Estimated by a model fitted to DFT

We ran ML-hybrid DFT (HSE06) on the Ag–O complex (Ag(Ga)–Oᵢ) in monoclinic gallium oxide and found that its binding energy of the complex ((Ag(Ga)-Oᵢ)⁻² from Ag(Ga)⁻² + Oᵢ⁰, energy cost of separating the pair) is 0.37 eV.
We ran surrogate hybrid DFT (HSE06) on Na on Al's site next to Ti on Al's site in zinc-blende AlAs (F-43m) and found that its binding energy of the complex (neutral defects, energy cost of separating the pair) is 1.12 eV.
When the Ca–Si complex (CaAl–SiAl) in θ-alumina (C2/m, No. 12) is calculated with surrogate hybrid DFT (HSE06), the binding energy of the complex ((Ca(Al)-Si(Al))⁺¹ from Ca(Al)⁰ + Si(Al)⁺¹, energy cost of separating the pair) is 0.29 eV.
We ran ML-hybrid DFT (HSE06) on the Ga–Mn complex (GaZr–MnZr) in monoclinic zirconia (P2₁/c, No. 14) and found that its binding energy of the complex (Fermi level in the middle of the gap, energy cost of separating the pair) is 0.04 eV.
We ran ML-estimated hybrid DFT (HSE06) on the Li–Na complex (Liᵢ–Naᵢ) in cubic gallium arsenide and found that its binding energy of the complex (Fermi level at the conduction band minimum, energy cost of separating the pair) is -0.05 eV.
We ran estimated hybrid DFT (HSE06) on Se on O's site next to Ta on Hf's site in monoclinic HfO2 (P21/c) and found that its binding energy of the complex (neutral defects, energy cost of separating the pair) is 0.4 eV.
We ran surrogate hybrid DFT (HSE06) on N on O's site next to P on O's site in α-quartz GeO2 (P3121) and found that its binding energy of the complex ((N(O)-P(O))⁺⁴ from N(O)⁺¹ + P(O)⁺³, energy cost of separating the pair) is 1.7 eV.
We ran surrogate hybrid DFT (HSE06) on the Se–Cu complex (Se(O)–Cuᵢ) in periclase (magnesium oxide) and found that its binding energy of the complex (Fermi level at the valence band maximum, energy cost of separating the pair) is -1.45 eV.
We ran ML-predicted hybrid DFT (HSE06) on the Hf–Te complex (HfC–TeSi) in 4H-silicon carbide and found that its binding energy of the complex ((Hf(C)-Te(Si))⁺⁴ from Hf(C)⁺² + Te(Si)⁺², energy cost of separating the pair) is -0.69 eV.
When the La–Lu complex (LaSi–LuHf) in HfSiO₄ (hafnium silicate) (I4₁/amd, No. 141) is calculated with ML-estimated hybrid DFT (HSE06), the binding energy of the complex ((La(Si)-Lu(Hf))⁺¹ from La(Si)⁺² + Lu(Hf)⁻¹, energy cost of separating the pair) is 0.8 eV.
We ran surrogate hybrid DFT (HSE06) on the Mg–Y complex (MgZn–YZn) in zinc-blende ZnSe and found that its binding energy of the complex (Fermi level at the valence band maximum, energy cost of separating the pair) is 0.05 eV.
When the In–In complex (InSn–InSn) in rutile tin dioxide (P4₂/mnm, No. 136) is calculated with ML-predicted hybrid DFT (HSE06), the binding energy of the complex ((In(Sn)-In(Sn))⁻¹ from In(Sn)⁻¹ + In(Sn)⁰, energy cost of separating the pair) is 0.34 eV.
We ran ML-predicted hybrid DFT (HSE06) on the C–F complex (C(N)–Fᵢ) in BN (boron nitride) (F4̄3m, No. 216) and found that its binding energy of the complex ((C(N)-Fᵢ)⁺¹ from C(N)⁰ + Fᵢ⁺¹, energy cost of separating the pair) is 2.17 eV.
When the Sn–Y complex (SnCu–YCu) in cuprite cuprous oxide is calculated with ML-hybrid DFT (HSE06), the binding energy of the complex ((Sn(Cu)-Y(Cu))⁺² from Sn(Cu)⁺¹ + Y(Cu)⁺¹, energy cost of separating the pair) is -0.16 eV.
When the As–Ta complex (AsO–TaY) in bixbyite yttrium oxide is calculated with estimated hybrid DFT (HSE06), the binding energy of the complex (neutral defects, energy cost of separating the pair) is 3.35 eV.
When Al on Mo's site next to interstitial K in 2H-MoS2 (P63/mmc) is calculated with ML-predicted hybrid DFT (HSE06), the binding energy of the complex ((Al(Mo)-Kᵢ)⁰ from Al(Mo)⁻¹ + Kᵢ⁺¹, energy cost of separating the pair) is 0.64 eV.
We ran ML-estimated hybrid DFT (HSE06) on the B–Nb complex (BSc–NbSc) in C-type scandium oxide and found that its binding energy of the complex (Fermi level at the conduction band minimum, energy cost of separating the pair) is 0.53 eV.
We ran surrogate hybrid DFT (HSE06) on the Re–Co complex (Re(W)–Coᵢ) in 2H-tungsten diselenide and found that its binding energy of the complex ((Re(W)-Coᵢ)⁺² from Re(W)⁺¹ + Coᵢ⁺¹, energy cost of separating the pair) is -0.51 eV.
When interstitial Be next to interstitial Li in α-quartz SiO2 (P3221) is calculated with surrogate hybrid DFT (HSE06), the binding energy of the complex (Fermi level at the conduction band minimum, energy cost of separating the pair) is 0.57 eV.
We ran ML-estimated hybrid DFT (HSE06) on the Be–Ti complex (BeHf–TiHf) in HfZrO₄ (HZO) (Pc, No. 7) (modeled as an ordered alloy) and found that its binding energy of the complex ((Be(Hf)-Ti(Hf))⁻⁴ from Be(Hf)⁻² + Ti(Hf)⁻², energy cost of separating the pair) is -0.35 eV.
We ran ML-hybrid DFT (HSE06) on the As–Ca complex (AsO–CaIn) in bixbyite indium oxide (Ia3̄, No. 206) and found that its binding energy of the complex ((As(O)-Ca(In))⁺⁴ from As(O)⁺⁵ + Ca(In)⁻¹, energy cost of separating the pair) is 2.69 eV.
We ran estimated hybrid DFT (HSE06) on P on S's site next to interstitial Co in zinc-blende ZnS (F-43m) and found that its binding energy of the complex (neutral defects, energy cost of separating the pair) is 3.24 eV.
When the Ga–W complex (GaTi–WTi) in anatase titanium dioxide (I4₁/amd, No. 141) is calculated with ML-estimated hybrid DFT (HSE06), the binding energy of the complex ((Ga(Ti)-W(Ti))⁺³ from Ga(Ti)⁺¹ + W(Ti)⁺², energy cost of separating the pair) is 0.01 eV.
When the Zr–H complex (Zr(Ga)–Hᵢ) in wurtzite gallium nitride is calculated with ML-predicted hybrid DFT (HSE06), the binding energy of the complex (neutral defects, energy cost of separating the pair) is 1.94 eV.